Machine-learning estimates for known or invented materials:

melt-quenched amorphous Ni₆₆Al₁₈Si₁₆ by ML-r²SCAN (remark: a learned potential made the glass) => density 7.08 g/cm³
ordered Mg₀.₇₅Zn₀.₂₅O (P4̄3m) by ML-r²SCAN => estimated band gap 3.25 eV
film of Fm3̄m K₂O(110) on Fddd Sc₂S₃(001) by ML-r2SCAN+rVV10 with HSE06 band edges => valence offset (film less substrate) -0.02 eV
P41212 SiO2(001) on R-3m TlBiS2(01-12) by ML-r2SCAN+rVV10 with HSE06 band edges => valence offset (film less substrate) -3.84 eV
Nb₃Lu (101̄0) surface (P6₃/mmc) by ML-r²SCAN => surface energy 1.70 J/m²
1L MoSi₂N₄/Co(101̄0) interface by ML-r2SCAN+rVV10 with HSE06 band edges (remark: this method failed a lab check) => electron barrier 0.05 eV
LiFr₂As (001) surface (Cmcm) by ML-r2SCAN+rVV10 => surface energy 0.27 J/m²
V₄NaO₃F₁₁ (P1) by ML-r2SCAN+U => bulk modulus 29.2 GPa
RbKN₂O₆ (P2₁2₁2₁) by ML-HSE06 => estimated band gap 5.47 eV
CuBS2 (I-42d), Zn on Cu's site by ML-HSE06 (remark: further charges may be stable) => transition level above valence band (+1/0) 2.60 eV
In₄Ir₁₅Hf (P4/mmm) by ML-r²SCAN => bulk modulus 271 GPa
Zr₇Y₄GeO₂₂ (Cm) by ML-HSE06, on the structure from r2SCAN+U => electronic permittivity 4.08
Pb₃La₂(HSbO₄)₂(SbO₄)₂·4H₂O (P1̄) by ML-r²SCAN => electron effective mass 1.04 electron masses
BaVO2(AsO4) (P21/c) by ML-r²SCAN => electronic permittivity 3.63
K4SrAl4As4O15 (P21/c) by ML-r2SCAN, quasi-harmonic to first order => mean linear thermal expansion at 300 K by r2SCAN 10.8 10⁻⁶/K
amorphous Sb35Si16Se49 by ML-r2SCAN+rVV10 (remark: a learned potential made the glass) => formation energy -0.20 eV/atom